Estimates from a network trained on simulations for materials that may not exist (not simulated directly):

ML-r²SCAN+U, with HSE06's ε∞ run on PbMnGeO4 (Pnma) finished: static k value = 15.8
ML-r²SCAN and r²SCAN+rVV10 run on K2SeS4 (P41212) finished: static k value = 6.9